Estimates for ideal, clean interfaces

tetragonal IrO$_2$(100) on tetragonal NbGa$_3$(001) / ML-r²SCAN+rVV10 / work of separation per unit area 3.32 J/m2
Pm-3m Sr3SnO(110) on Cmcm Fe3Al2Si4(010) / ML-r²SCAN+rVV10 / work of separation per unit area 1.39 J/m2